Estimated by a model fitted to DFT

## NdZn(111)/ruthenium(0001)
ML-r2SCAN+rVV10 results
work per unit area to separate the interface into two free surfaces: 3.56 J/m^2

## ZrW2(100)/lead iodide (0001)
ML-r2SCAN+rVV10 results
remark: this method failed a lab check: work of separation
work per unit area to separate the interface into two free surfaces: 1.19 J/m^2

## hexagonal lanthanum(0001)/cubic zinc sulfide (110)
ML-r2SCAN+rVV10 results
remark: this method failed a lab check: work of separation
work per unit area to separate the interface into two free surfaces: 1.7 J/m^2

## calcium(100)/Ge2ON2(110)
ML-r2SCAN+rVV10 results
remark: this method failed a lab check: work of separation
work per unit area to separate the interface into two free surfaces: 3.05 J/m^2

## P6/mmm LaCu2(10-11) on Pm-3m SrMg(111)
ML-r2SCAN+rVV10 results
work per unit area to separate the interface into two free surfaces: 1.68 J/m^2

## P-4m2 HgCdTe2(112) [zincblende (110)] on Fm-3m Li3Sb(110)
ML-r2SCAN+rVV10 results
work per unit area to separate the interface into two free surfaces: 1.16 J/m^2

## lithium fluoride (100)/silicon diselenide (110)
ML-r2SCAN+rVV10 results
work per unit area to separate the interface into two free surfaces: 0.17 J/m^2

## NdGa2(10-11)/titanium ditelluride (0001)
ML-r2SCAN+rVV10 results
work per unit area to separate the interface into two free surfaces: 0.98 J/m^2